ML-r2SCAN with HSE06 band edges predicts that the YAu/O-terminated diamond(111) contact (remark: this method failed a lab check) has a Φ_Bn of 4.48 eV.

ML-r2SCAN with HSE06 band edges predicts that TiB on H-terminated diamond(001) (remark: this method failed a lab check) has a Φ_Bn of 4.90 eV.

ML-r2SCAN with HSE06 band edges gives CaSi on O-terminated diamond(001) (remark: this method failed a lab check) a Φ_Bn of 3.26 eV.

ML-r2SCAN with HSE06 band edges gives the MgLa/c-BN(001) contact (remark: this method failed a lab check) a Φ_Bn of 3.43 eV.